Machine-learning estimates, not calculations

cubic CuAu3(110) deposited on orthorhombic MoO3(100) by estimated r2SCAN+rVV10 (remark: this method failed a lab check: work of separation) → work of separation 0.86 J m⁻²
tetragonal CuAl2(110) deposited on cubic Fe(110) by estimated r2SCAN+rVV10 → work of separation 4.02 J m⁻²
Pm-3m MgAg(100) on R-3m Sb(0001) by estimated r2SCAN+rVV10 → work of separation 0.87 J m⁻²
Fm-3m Al(110) on Pm-3m SrMnO3(110) by estimated r2SCAN+rVV10 (remark: this method failed a lab check: work of separation) → work of separation 2.9 J m⁻²